Surrogate-model predictions

When Mg on Ge's site next to Zn on Ge's site in diamond-cubic Ge (space group Fd-3m) is calculated with surrogate HSE, the pairing energy for (Mg_Ge-Zn_Ge)³⁻ from Mg_Ge²⁻ + Zn_Ge²⁻ + h⁺ (isolated defects minus complex) is -0.75 eV.
We ran estimated HSE on the (F_O–Cᵢ) defect complex in baddeleyite-type hafnium dioxide and found that its pairing energy for neutral pair from neutral constituents (isolated defects minus complex) is 2.47 eV.
When the (I_Te–Si_Cd) defect complex in zinc blende cadmium(II) telluride is calculated with ML-predicted HSE, the pairing energy for (I_Te-Si_Cd)⁺ from I_Te⁺ + Si_Cd⁰ (isolated defects minus complex) is 0.52 eV.
When the (Ga_In–Naᵢ) defect complex in bixbyite indium sesquioxide (space group Ia3̄, #206) is calculated with ML-predicted HSE, the pairing energy for EF at the CBM (isolated defects minus complex) is 0.23 eV.
We ran ML-predicted HSE on the (Hf_Ga–Va_N) defect complex in wurtzite gallium(III) nitride and found that its pairing energy for EF at the VBM (isolated defects minus complex) is -1.43 eV.
When Ge on B's site next to W on B's site in BN (space group F-43m) is calculated with surrogate HSE, the pairing energy for (Ge_B-W_B)³⁺ from Ge_B⁺ + W_B²⁺ (isolated defects minus complex) is -1.32 eV.
When the (Be_W–Be_W) defect complex in tungstenite (tungsten disulphide) (space group P6₃/mmc, #194) is calculated with ML-HSE, the pairing energy for EF at the CBM (isolated defects minus complex) is -1.86 eV.
When the (C_Al–Beᵢ) defect complex in wurtzite aluminium nitride (space group P6₃mc, #186) is calculated with ML-HSE, the pairing energy for (C_Al-Beᵢ)⁺ from C_Al⁺ + Beᵢ⁰ (isolated defects minus complex) is 3.33 eV.